## MgS/In$_{x}$Al$_{1-x}$P (x = 0.3125) interface, (001) orientation, at the in-plane lattice constant of MgSe
ML-HSE06+SOC results
remark: this method failed a lab check
ΔE$_{c}$ (In$_{0.3125}$Al$_{0.6875}$P relative to MgS): -0.55 eV

## ZnSe$_{1-x}$Te$_{x}$ (x = 0.375)/InP interface, (001) orientation, at the in-plane lattice constant of In$_{0.5625}$Al$_{0.4375}$As
ML-HSE06+SOC results
remark: this method failed a lab check
ΔE$_{c}$ (InP relative to ZnSe$_{0.625}$Te$_{0.375}$): -0.48 eV

## AlAs$_{0.3125}$P$_{0.5625}$Sb$_{0.125}$/Zn$_{x}$Mg$_{1-x}$Se (x = 0.625) interface, (001) orientation, at the in-plane lattice constant of GaAs
ML-HSE06+SOC results
remark: this method failed a lab check
ΔE$_{c}$ (Zn$_{0.625}$Mg$_{0.375}$Se relative to AlAs$_{0.3125}$P$_{0.5625}$Sb$_{0.125}$): 0.14 eV

## In$_{x}$Al$_{1-x}$P (x = 0.375)/Al$_{x}$Ga$_{1-x}$P (x = 0.9375) interface, (001) orientation, at the in-plane lattice constant of GaAs
ML-HSE06+SOC results
remark: this method failed a lab check
ΔE$_{c}$ (Al$_{0.9375}$Ga$_{0.0625}$P relative to In$_{0.375}$Al$_{0.625}$P): -0.31 eV

## AlAs0.25P0.75/In0.125Ga0.875P on GaP(001)
ML-HSE06+SOC results
remark: this method failed a lab check
ΔE$_{c}$ (In$_{0.125}$Ga$_{0.875}$P relative to AlAs$_{0.25}$P$_{0.75}$): 0.56 eV

## InAs/In$_{0.6875}$Ga$_{0.3125}$As$_{0.875}$Sb$_{0.125}$ interface, (001) orientation, at the in-plane lattice constant of In$_{0.0625}$Ga$_{0.9375}$As
ML-HSE06+SOC results
remark: this method failed a lab check
ΔE$_{c}$ (In$_{0.6875}$Ga$_{0.3125}$As$_{0.875}$Sb$_{0.125}$ relative to InAs): 0.12 eV

## In$_{0.125}$Al$_{0.1875}$Ga$_{0.6875}$N/Mg$_{x}$Zn$_{1-x}$O (x = 0.1875) interface, (0001) orientation, at the in-plane lattice constant of GaN
ML-HSE06+SOC results
remark: this method failed a lab check
ΔE$_{c}$ (Mg$_{0.1875}$Zn$_{0.8125}$O relative to In$_{0.125}$Al$_{0.1875}$Ga$_{0.6875}$N): 0.03 eV

## In$_{x}$Ga$_{1-x}$As (x = 0.625)/In$_{0.1875}$Al$_{0.8125}$As$_{0.6875}$Sb$_{0.3125}$ interface, (001) orientation, at the in-plane lattice constant of Al$_{0.1875}$Ga$_{0.8125}$Sb
ML-HSE06+SOC results
remark: this method failed a lab check
ΔE$_{c}$ (In$_{0.1875}$Al$_{0.8125}$As$_{0.6875}$Sb$_{0.3125}$ relative to In$_{0.625}$Ga$_{0.375}$As): 1.05 eV

## In0.1875Ga0.8125Sb/InSb on InAs0.8125Sb0.1875(001)
ML-HSE06+SOC results
remark: this method failed a lab check
ΔE$_{c}$ (InSb relative to In$_{0.1875}$Ga$_{0.8125}$Sb): -0.01 eV

## AlAs$_{1-x}$Sb$_{x}$ (x = 0.875)/Al$_{0.25}$Ga$_{0.75}$As$_{0.125}$Sb$_{0.875}$ interface, (110) orientation, at the in-plane lattice constant of MgSe$_{0.1875}$Te$_{0.8125}$
ML-HSE06+SOC results
remark: this method failed a lab check
ΔE$_{c}$ (Al$_{0.25}$Ga$_{0.75}$As$_{0.125}$Sb$_{0.875}$ relative to AlAs$_{0.125}$Sb$_{0.875}$): -0.60 eV

## In$_{x}$Ga$_{1-x}$As (x = 0.4375)/Cd$_{0.5625}$Mg$_{0.4375}$S$_{0.75}$Se$_{0.25}$ interface, (110) orientation, at the in-plane lattice constant of Al$_{0.8125}$Ga$_{0.1875}$As
ML-HSE06+SOC results
remark: this method failed a lab check
ΔE$_{c}$ (Cd$_{0.5625}$Mg$_{0.4375}$S$_{0.75}$Se$_{0.25}$ relative to In$_{0.4375}$Ga$_{0.5625}$As): 0.14 eV

## Si0.09375Ge0.90625/Ge0.875Sn0.125 on Si0.5Ge0.5(001)
ML-HSE06+SOC results
remark: this method failed a lab check
ΔE$_{c}$ (Ge$_{0.875}$Sn$_{0.125}$ relative to Si$_{0.09375}$Ge$_{0.90625}$): -0.11 eV